Machine-learning estimates, not calculations

## Cu$_{2}$O(110) (Pn$\bar{3}$m) covered by AgBr(100) (Fm$\bar{3}$m)
ML-r2SCAN+rVV10 results
interface separation energy: 1.13 J m⁻²

## Ru(0001)–MoC(10$\bar{1}$0) interface
ML-r2SCAN+rVV10 results
remark: this method has passed no lab check, and failed one on pairs that react
work of interfacial separation per unit area: 5.41 J m⁻²

## Ar(111) (Fm$\bar{3}$m) covered by CoSi(100) (P2$_{1}$3)
ML-r2SCAN+rVV10 results
remark: this method failed a lab check: work of separation
interface separation energy: 0.19 J m⁻²

## P63/mmc Hf(10-11) on P63/mmc Er(0001)
ML-r2SCAN+rVV10 results
interface separation energy: 2.96 J m⁻²

## UO$_{3}$(110) (Pm$\bar{3}$m) covered by Zr$_{5}$Al$_{3}$C(10$\bar{1}$0) (P6$_{3}$/mcm)
ML-r2SCAN+rVV10 results
remark: this method failed a lab check: work of separation
interface separation energy: 2.64 J m⁻²

## Co$_{2}$Si(101) (Pnma) covered by SrAg$_{5}$(10$\bar{1}$0) (P6/mmm)
ML-r2SCAN+rVV10 results
interface separation energy: 2.36 J m⁻²

## CaPtF$_{6}$(01$\bar{1}$2) (R$\bar{3}$) covered by TiAl(001) (P4/mmm)
ML-r2SCAN+rVV10 results
remark: this method failed a lab check: work of separation
interface separation energy: 5.82 J m⁻²

## P-6m2 MoC(10-10) on Pm-3n Mo3Si(110)
ML-r2SCAN+rVV10 results
interface separation energy: 4.95 J m⁻²

## Nb(100) (Im$\bar{3}$m) covered by NiSi$_{2}$(111) (Fm$\bar{3}$m)
ML-r2SCAN+rVV10 results
interface separation energy: 4.05 J m⁻²

## Bi$_{2}$TeO$_{5}$(100) (Aem2) covered by Y$_{2}$BiO$_{2}$(001) (I4/mmm)
ML-r2SCAN+rVV10 results
remark: this method failed a lab check: work of separation
interface separation energy: 2.58 J m⁻²

## Ru$_{7}$B$_{3}$(10$\bar{1}$0) (P6$_{3}$mc) covered by Pt$_{2}$Si$_{3}$(0001) (P6$_{3}$/mmc)
ML-r2SCAN+rVV10 results
interface separation energy: 3.98 J m⁻²

## NiMnSb(110) (F$\bar{4}$3m) covered by YB$_{6}$(110) (Pm$\bar{3}$m)
ML-r2SCAN+rVV10 results
interface separation energy: 2.82 J m⁻²

## ThSiO$_{4}$(110) (I4$_{1}$/amd) covered by Zr(10$\bar{1}$0) (P6$_{3}$/mmc)
ML-r2SCAN+rVV10 results
remark: this method failed a lab check: work of separation
interface separation energy: 2.01 J m⁻²

## MoC(10$\bar{1}$0) (P$\bar{6}$m2) covered by Pd$_{3}$Sn(100) (Pm$\bar{3}$m)
ML-r2SCAN+rVV10 results
interface separation energy: 4.57 J m⁻²

## WSe$_{2}$(0001) (P6$_{3}$/mmc) covered by SrHg(100) (Pm$\bar{3}$m)
ML-r2SCAN+rVV10 results
remark: this method failed a lab check: work of separation
interface separation energy: 1.07 J m⁻²

## Ti$_{5}$Si$_{4}$(101) (P4$_{1}$2$_{1}$2) covered by AuZn(100) (Pm$\bar{3}$m)
ML-r2SCAN+rVV10 results
interface separation energy: 2.96 J m⁻²

## P63/mmc Os(0001) on Pa-3 PdSb2(111)
ML-r2SCAN+rVV10 results
interface separation energy: 2.96 J m⁻²

## In(110) (I4/mmm) covered by Au(100) (Fm$\bar{3}$m)
ML-r2SCAN+rVV10 results
interface separation energy: 2.15 J m⁻²

## RbCl(110) (Fm$\bar{3}$m) covered by FePt(101) (P4/mmm)
ML-r2SCAN+rVV10 results
remark: this method failed a lab check: work of separation
interface separation energy: 0.47 J m⁻²

## CoPt(100) (P4/mmm) covered by TaN(10$\bar{1}$0) (P$\bar{6}$2m)
ML-r2SCAN+rVV10 results
interface separation energy: 4.27 J m⁻²

## InP(110) (F$\bar{4}$3m) covered by AgCuS(010) (Cmcm)
ML-r2SCAN+rVV10 results
interface separation energy: 0.94 J m⁻²

## Pt$_{2}$Si(100) (I4/mmm) covered by NbGa$_{3}$(001) (I4/mmm)
ML-r2SCAN+rVV10 results
interface separation energy: 2.86 J m⁻²

## Pm-3n Mo3Ge(110) on P63/mmc Cr2AlC(0001)
ML-r2SCAN+rVV10 results
interface separation energy: 5.09 J m⁻²

## MgTiO$_{3}$(0001) (R$\bar{3}$) covered by Ni$_{2}$In$_{3}$(10$\bar{1}$0) (P$\bar{3}$m1)
ML-r2SCAN+rVV10 results
remark: this method failed a lab check: work of separation
interface separation energy: 1.15 J m⁻²